ML-r2SCAN predicts that AsTaSe2 [#166] has a volume-normalised absorption cross-section of a small spherical particle in water over 400–700 nm of 21.0 μm²/μm³.
ML-r2SCAN gives BaPd3O4 [Pm-3n] a volume-normalised absorption cross-section of a small spherical particle in water over 400–700 nm of 17.4 μm²/μm³.
ML-r2SCAN predicts that Mg7Ba2Ta2 [P-1] has a volume-normalised absorption cross-section of a small spherical particle in water over 400–700 nm of 20.0 μm²/μm³.
ML-r2SCAN predicts that Dy3Ga [#59] has a volume-normalised absorption cross-section of a small spherical particle in water over 400–700 nm of 16.1 μm²/μm³.
ML-r2SCAN gives MgZr3Zn2Ga2Pd4 [#119] a volume-normalised absorption cross-section of a small spherical particle in water over 400–700 nm of 14.2 μm²/μm³.
ML-r2SCAN predicts that ordered Ti0.75Hf0.25 [#225] has a volume-normalised absorption cross-section of a small spherical particle in water over 400–700 nm of 15.0 μm²/μm³.
ML-r2SCAN gives Zn8SiNiPt [P-3m1] a volume-normalised absorption cross-section of a small spherical particle in water over 400–700 nm of 13.2 μm²/μm³.
ML-r2SCAN predicts that Y4P3Se [#139] has a volume-normalised absorption cross-section of a small spherical particle in water over 400–700 nm of 9.2 μm²/μm³.